crystal; space group; system; theory; lattice thermal conductivity in 100 nm grains [W/(m K)]
Zn4P6N12Se; I-43m; at 300 K; ML-DFT (r2SCAN); 7.3
BF5Ni; I-4, No. 82; at 300 K; ML-r2SCAN+U; 2.23
CsO8P2Sb; R-3, No. 148; at 300 K; ML-DFT (r2SCAN); 1.80
Ba3GeO5; P4/mmm; at 300 K; ML-DFT (r2SCAN); 1.22
F6MnSr; R-3, No. 148; at 300 K; ML-r2SCAN+U; 0.94
K2LiO4V; P212121, No. 19; at 300 K; ML-DFT (r2SCAN); 0.79
InO6SbZn2; R3, No. 146; at 300 K; ML-DFT (r2SCAN); 3.39
MgO2Zn; R-3c, No. 167; at 300 K; ML-DFT (r2SCAN); 7.8